Calculated results with some random noise added

According to approximate HSE06, O at a N site beside C in place of one B atom in hexagonal BN has a stabilization energy of the pair in C_B(-1) + O_N(-1) → C_B–O_N(-2) of 1.96 eV.

According to approximate HSE06, the N_S-W_Mo pair in bulk 2H-MoS2 has a 0/-1 charge-state transition energy above the VBM of 0.05 eV.

At the approximate HSE06 level, aluminum in place of one titanium atom paired with a hydrogen atom at an interstitial site in rutile TiO2 (remark: sensitive to the host's soft mode) shows a (+1/0) level measured from the valence band maximum of 0.48 eV.

At the approximate HSE06 level, B on C's site next to Si on C's site in 4H-SiC shows a binding energy evaluated at mid-gap of -0.27 eV.

At the approximate HSE06 level, the B vacancy and C at a site normally held by As on neighbouring sites in zinc-blende BAs shows a transition level above valence band (-2/-3) of 1.93 eV.

At the approximate HSE06 level, a F atom occupying an O site paired with a Mg_Hf substitution in monoclinic HfO2 shows an energy lowering upon pairing, F_O(+1) + Mg_Hf(-2) → F_O–Mg_Hf(-1) of 1.29 eV.

According to approximate HSE06, the first-neighbour pair formed by the V_Y defect and the Hf_Y substitutional defect in cubic Y2O3 in Ia-3 (remark: the host may rearrange around Hf_Y–v_Y(+1)) has a location of ε(+1/-2) above the valence band edge of 1.14 eV.

At the approximate HSE06 level, Al on Ge's site next to a vacancy of O in rutile GeO2 shows a binding energy with the Fermi level at the conduction band's bottom of 0.49 eV.

At the approximate HSE06 level, C on O's site next to C on O's site in sapphire (Al2O3) (remark: C_O–C_O(+8) may not be converged; C_O–C_O(+6) may not be converged; the host may rearrange around C_O–C_O(+8); a level of C_O–C_O may be missing) shows a thermodynamic charge transition level (+8/+6) from the valence band of 0.25 eV.

At the approximate HSE06 level, N on O's site next to Ta on Hf's site in HfZrO4 in Pc (an ordered alloy) shows a binding energy of the pair in charge state +4 of -0.13 eV.

At the approximate r2SCAN level, Au on interstitial sites in the -1 charge state in LaAlO3 in R-3c (rhombohedral) shows a diffusion barrier (within the (1 -1 2) plane) of 1.46 eV.

According to approximate HSE06, Cu at an interstitial site with N at a site normally held by O as its nearest neighbour in α-quartz SiO2 in P3221 (remark: the host may rearrange around N_O–Cu_i(-2)) has a CBM-referenced depth of ε(0/-2) of 0.93 eV.

At the approximate HSE06 level, As replacing a Ga atom paired with a Ga vacancy in zinc-blende GaAs (remark: As_Ga–v_Ga can rearrange into a lower defect; v_Ga can rearrange into a lower defect) shows a complex binding energy with E_F at mid-gap of 1.6 eV.

At the approximate r2SCAN level, B on interstitial sites, q = +3 in YF3 in Pnma (orthorhombic) shows a rate-limiting migration barrier (along [0 1 0]) of 1.57 eV.

According to approximate HSE06, N on O's site next to interstitial F in bixbyite In2O3 in Ia-3 (remark: N_O–F_i(+3) can rearrange into a lower defect; N_O–F_i(+3) is lower with its parts further apart; N_O–F_i can rearrange into a lower defect; F_i can rearrange into a lower defect) has a binding energy of the pair in charge state +3 of 0.91 eV.

According to approximate HSE06, F on O's site next to a vacancy of Ga in monoclinic Ga2O3 (remark: v_Ga can rearrange into a lower defect) has a reaction energy gain for F_O(+1) + v_Ga(0) → F_O–v_Ga(+1) of 0.48 eV.